Machine-learning estimates, not calculations

At the ML-HSE06 level, a complex of substitutional P on the La site and an extra La atom between lattice sites at nearest-neighbour separation in hexagonal La2O3 (remark: shallow levels aren't counted) shows a ε(0/-1) above the valence band maximum of 4.15 eV.

At the ML-estimated HSE06 level, a complex of the Nb-on-Zr substitution and an interstitial Cr atom at nearest-neighbour separation in monoclinic ZrO2 shows a binding energy of the +3 complex of -0.14 eV.